Machine-learning estimates, not calculations

Compound  Space group  System  Theory  Remark  Result
4H-carborundum  -  vanadium atom occupying a Si lattice site neighboring interstitial Li  ML-predicted hybrid DFT (HSE06)  -  pairing energy (positive means attraction) for vanadium_Si^• + Li_i^• -> (vanadium_Si-Li_i)^•• 0.08 eV
monoclinic hafnium(IV) oxide  P21/c  La–N complex (La_Hf–N_i)  ML-estimated hybrid DFT (HSE06)  shallow levels aren't counted  (0/1-) acceptor level below the conduction band 2.85 eV